Estimated by a model fitted to DFT

Formula & System & Method & Result \\
\hline
cuprite red copper oxide & F$_{O}$-Fe$_{Cu}$ & ML-predicted HSE & pair binding energy (F$_{O}$[0] + Fe$_{Cu}$[+] -> (F$_{O}$–Fe$_{Cu}$)[+], positive means attraction) 0.2 eV \\
zinc-blende carborundum & Be$_{Si}$-Fe$_{i}$ & ML-estimated HSE & pair binding energy (Be$_{Si}$[0] + Fe$_{i}$[2+] -> (Be$_{Si}$–Fe$_{i}$)[2+], positive means attraction) 2.95 eV \\